ML-r²SCAN gives the (111) surface of TaIr3H (space group Pm-3m) a work function φ of 5.25 eV.

ML-r²SCAN gives the (114) facet of orthorhombic NbW₂Cr (space group No. 71) a work function φ of 4.11 eV.

ML-r2SCAN+rVV10 gives the (001) facet of orthorhombic YTi₃P₃S₃ (space group No. 38) a work function φ of 5.44 eV.

ML-r²SCAN gives the (021) facet of orthorhombic FePt₃ (space group No. 59) a work function φ of 5.23 eV.

ML-r²SCAN gives the (010) facet of orthorhombic Zr₄PdAg (space group No. 65) a work function φ of 3.97 eV.

ML-r2SCAN+rVV10 predicts that the (100) facet of tetragonal Hf₂N (dihafnium nitride) (space group No. 141) has a work function φ of 3.29 eV.

ML-r²SCAN gives the (111) facet of tetragonal TaTe₄ (tantalum tetratelluride) (space group No. 125) a work function φ of 4.34 eV.

ML-r²SCAN predicts that the (2-1-11) facet of trigonal Ti₄Au₂C₃ (space group No. 153) has a work function φ of 4.11 eV.